This document contains no calculations or measurements, only machine-learned estimates of what each named method would give. Some random noise has been added.

What does surrogate r2SCAN give for the segregation energy of the C-on-Si substitution at the boundary between SiGe(110) and a film of Cd (remark: an idealized interface)? about -0.4 eV.
Using surrogate HSE06, we find that the binding energy (cost of moving the two defects far apart, all species neutral) for a single Nb interstitial adjacent to P substituting for O in TiO2 (I41/amd) is 2.8 eV.
For the work of separation (relaxed, with the impurity staying on whichever surface gives the lower energy) for the Au(111)/WB(112) (α-MoB structure) interface with F at an areal density of 4.3 nm^-2 (remark: not checked against measurements), the surrogate r2SCAN value is 0.8 J/m2.
The surrogate r2SCAN result for the interface segregation energy (referenced to the dopant inside the semiconductor, negative if the best interface site attracts it) of the Ta2B/Si(001) heterointerface hosting an interstitial Au atom (remark: an idealized interface) is -1.6 eV.
Entry for an overlayer of Mo(110) on Sr-ended orthorhombic perovskite-type SrHfO3(010) with O impurities at 1.2e15 cm⁻² at the buried interface (remark: not checked against measurements): surrogate r2SCAN film-substrate work of separation (including relaxation, with the impurity remaining on the surface where it is more stable) = about 0.7 J/m².
For Mo(110) on B-ended aluminium diboride-type TiB2(0001) with 0.83 ML of F trapped beneath the film (remark: this method has passed no lab check, and failed one on pairs that react), the separation energy per unit area (after relaxation, impurity kept on the side that minimizes the energy) at the surrogate r2SCAN+rVV10 level of theory is about 0.7 J/m2.
For germanium with Se substituting for Ge sitting right next to a single Cr interstitial, the pair binding energy (neutral charge states, negative if unbound) at the surrogate HSE06 level of theory is 1.2 eV.
Here the defect-pair binding energy (all species neutral, positive for attraction) for Bi on the N sublattice next to interstitial Mn in BN (P63/mmc) is given by surrogate HSE06 as 0.4 eV.
In surrogate HSE06, the pairwise binding energy associated with a single N interstitial and the Zn_i defect in adjacent positions in the SiC (F-43m) lattice (remark: all defects neutral) is about 2.3 eV.
Applied to an interstitial Ag atom at the boundary between Si(001) and a film of Re (hcp) (remark: an idealized interface), surrogate r2SCAN gives the segregation energy per atom (most stable interface position minus a position inside the semiconductor) as about -2.8 eV.
As for a layer of Sb(0001) on a substrate of C-ended ζ-Fe2N-type W2C(110) with O at a coverage of 1/2 ML sandwiched between them (remark: not checked against measurements), the work of separation after relaxation with surrogate r2SCAN comes out at about 0.79 J/m2.
The entry for Nb at an interstitial site with Hf substituting for Ge as its nearest neighbour in Ge records the surrogate HSE06 binding energy (cost of moving the two defects far apart, all species neutral) as 1.6 eV.
The short answer is that the surrogate HSE06 binding energy (energy released when two neutral defects form a neutral pair) for the first-neighbour pair formed by the Na_i defect and S substituting for O in In2O3 (Ia-3) is -0.1 eV.
Property: segregation energy (energy change on moving the dopant from inside the semiconductor to its most stable interface site); system: one N atom in an interstitial position located at the Si(111)/Ti3Rh5 (relaxed from COD 1523696) boundary (remark: an idealized interface); surrogate r2SCAN value: -1.41 eV.
Surrogate HSE06 | an interstitial N atom and H at a site normally held by Ge side by side in SiGe, ordered as zinc blende (the real alloy is random) | neutral complex binding energy | 3.22 eV
